Rough figures, taken from calculations and perturbed at random

* ferroelectric orthorhombic HfO2, Zr substituting for Hf paired with Ti substituting for Hf: approximate HSE06 transition level below conduction band (+1/0) 5.33 eV